Machine-learning estimates for materials that may not exist:

Formula  Space group  Case  Theory  Result
F16NbO32Ta7V8  #71  -  ML-r²SCAN  hole effective mass mh* 3.17 m_0
I5K2Rb3  #12  -  ML-r²SCAN+rVV10  hole effective mass mh* 3.07 m_0
Bi(SO3)F  P21/m  -  ML-r²SCAN  hole effective mass mh* 2.16 m_0
Mg2ZnIn2Se4S2  P-42m  -  ML-r²SCAN+rVV10  hole effective mass mh* 1.05 m_0
Cl2CuFK  #123  -  ML-r²SCAN+U  hole effective mass mh* 0.63 m_0
NaNbO6SnSr  #216  -  ML-r²SCAN+rVV10  hole effective mass mh* 2.07 m_0
GaH3Rb  #2  -  ML-r²SCAN  hole effective mass mh* 2.13 m_0
F4NiSr  #36  -  ML-r²SCAN+U  hole effective mass mh* 14.2 m_0
Sm12Co15B5O48  P21  -  ML-r²SCAN  hole effective mass mh* 17.9 m_0
Cr7FeNbO53Se14  #34  -  ML-r²SCAN+U  hole effective mass mh* 12.0 m_0
Sb4GeTe7  P-3m1  -  ML-r²SCAN+rVV10  hole effective mass mh* 0.147 m_0
AsCsO3Sr  #36  carriers: both  ML-HSE06 with spin-orbit coupling where it matters, averaged at 300 K, over all directions  direction-averaged hole mass from HSE06 2.93 m_0
BrRhTe  #156  -  ML-r²SCAN+rVV10  hole effective mass mh* 1.25 m_0
CuFrI3  #60  -  ML-r²SCAN+rVV10  hole effective mass mh* 1.41 m_0
NaZrO(NbO4)  C2/c  -  ML-r²SCAN  hole effective mass mh* 2.96 m_0
As6Cd2CrFe3O24  #1  -  ML-r²SCAN+U  hole effective mass mh* 11.0 m_0
Ca5P6Sn2  #55  -  ML-r²SCAN  hole effective mass mh* 0.53 m_0
BaGe2O24P6Si2  #148  -  ML-r²SCAN  hole effective mass mh* 6.3 m_0
BaBr24Eu2K18  #6  -  ML-r²SCAN+rVV10  hole effective mass mh* 48 m_0
MnS2Se2V2  #12  -  ML-r²SCAN  hole effective mass mh* 1.12 m_0
Ga3MnNa3O8  #3  -  ML-r²SCAN+U  hole effective mass mh* 5.8 m_0
Cs3Mg2Br7  I4/mmm  -  ML-r²SCAN+U+rVV10  hole effective mass mh* 3.22 m_0
NiWO4·5H2O  #2  -  ML-r²SCAN+U+rVV10  hole effective mass mh* 10.1 m_0
MoO2Cl2  P-1  -  ML-r²SCAN+rVV10  hole effective mass mh* 4.0 m_0